# Machine-learning estimates for real and hypothetical materials (not first-principles results)

Calculations on Au2 Ga6 In1 (#123) with ML-r2SCAN yield a resistivity times mean free path along best axis of 9 ×10⁻¹⁶ Ω m².
Calculations on Ga1 La2 Pd4 Sb3 (#115) with ML-r2SCAN yield an absorption of a small sphere in water (400 to 700 nm) of 20 μm²/μm³.